tetragonal Ni2YGe2 [I4/mmm, no. 139]; ML-r2SCAN; E_f -0.72 eV/atom
orthorhombic NiCoLa2 [Amm2, no. 38]; ML-PBEsol; intrinsic resistivity at 300 K 69 micro-ohm cm
rhombohedral AlCuTeS [R3m, no. 160]; ML-r2SCAN+rVV10; shear modulus 27.2 GPa
La12Y8Ge5Sb5 [Cmme]; ML-r2SCAN; estimated band gap 0.00 eV
film of a-Pr0.7Al0.3O1.5 on 4H-SiC; ML-r2SCAN with hybrid band edges (remark: a learned potential made the glass; this method failed a lab check; 4f levels left out); conduction band discontinuity (Pr0.7Al0.3O1.5 minus 4H-SiC) 0.46 eV
monoclinic Cu6Co2Cd3NpMg12 [C2, no. 5]; ML-r2SCAN; E_f -0.03 eV/atom
glassy Si80B16Nb4; ML-r2SCAN (remark: a learned potential made the glass); ρ 3.97 g cm⁻³
B12Li19Cl2I3OPd [P-1]; ML-HSE06; estimated band gap 1.33 eV
monoclinic SrAl4O7 (100) with a cubic HoHg (100) overlayer; ML-r2SCAN+rVV10 (remark: this method failed a lab check); work of separation W_sep 1.82 J/m^2
trigonal MgBr2 (0001) with a tetragonal HfSiS (001) overlayer; ML-r2SCAN+rVV10 (remark: this method failed a lab check); work of separation W_sep 0.22 J/m^2
monoclinic Si15O8N14 [Pc, no. 7]; ML-HSE06; estimated band gap 4.91 eV
cubic GaCs3Se3 [P213, no. 198], T = 300 K; ML-r2SCAN+rVV10; isotope-pure lattice thermal conductivity (LTC) 0.271 W/m-K
Ba(HSO3)2 [P21/c]; ML-r2SCAN (remark: without LO-TO splitting); highest phonon wavenumber at q = 0 (without LO–TO splitting) 3116 cm⁻¹
triclinic Ga2ScAu2NaO6 [P-1, no. 2]; ML-r2SCAN; shear modulus 57 GPa
trigonal gadolinium oxytelluride (Gd2O2Te) [P-3m1, no. 164]; ML-r2SCAN; estimated band gap 1.11 eV
FeP3Se11 [C2/c], (10-1) surface, from the bulk band edges; ML-r2SCAN+U; VBM depth below vacuum 5.70 eV
cubic Zn4AgAs3 (100) surface [P-43m, no. 215]; ML-r2SCAN; surface energy σ 0.44 J/m^2
monoclinic Bi4Nd2O9 [C2/m, no. 12]; ML-r2SCAN; incompressibility 59 GPa
glassy Zr0.63Y0.22Si0.15O1.025N0.577; ML-r2SCAN with HSE06's shift (remark: a learned potential made the glass; this method failed a lab check); estimated Tauc gap energy E_T 3.49 eV
glassy 56Al2O3–44In2O3 (mol%); ML-r2SCAN+rVV10 (remark: a learned potential made the glass); elastic modulus 127 GPa
orthorhombic AgCs2Sb [Cmcm, no. 63]; ML-HSE06; estimated band gap 1.67 eV
orthorhombic NiIr7Ge12 (011) surface [P21212, no. 18]; an ML model of the study of adsorption in HSE06 (starting from r2SCAN's structures); energy of adsorption of OH from the Heyd–Scuseria–Ernzerhof (HSE06) functional -0.35 eV
monoclinic MgTi3Sc6 [P21/m, no. 11]; ML-r2SCAN; estimated band gap 0.00 eV
monolayer ZrNCl on Zn(0001); ML-r2SCAN+rVV10 with HSE06 band edges (remark: this method failed a lab check); barrier height Φ_Bn 0.20 eV
interface of In0.1875Al0.3125Ga0.5P with InxGa1−xAs (x = 0.1875) (substrate: GaAs(001)); ML-HSE06+SOC (remark: this method failed a lab check); ΔE_v (In0.1875Al0.3125Ga0.5P relative to In0.1875Ga0.8125As) -0.63 eV
monoclinic MoZnF5 [C2/c, no. 15]; ML-r2SCAN+U; effective mass of electrons 0.68 m_0
triclinic C12H4N2S2 [P-1, no. 2]; ML-evGW0; estimated band gap 2.83 eV
a-SiO2/a-HfO2 heterostructure with a ternary oxide interlayer of 50 cation% Ce and 50 cation% Li; ML-r2SCAN (remark: a learned potential made the glass; this method failed a lab check; the HfO2 is largely crystalline); V_t shift -0.726 V
Na15CrGaFe9AsF48 [P1]; ML-HSE06; estimated band gap 3.12 eV
monoclinic GaIr2Mg8 (110) surface [C2/m, no. 12]; ML-r2SCAN; energy of adsorption of OH (r²SCAN meta-GGA) -1.92 eV
interface between Ti2In5 and ZnTe (001); ML-r2SCAN with HSE06 band edges (remark: this method failed a lab check); barrier height Φ_Bn 1.11 eV
orthorhombic Ag2GeS3 [Cmc21, no. 36]; ML-r2SCAN; effective mass of electrons 0.179 m_0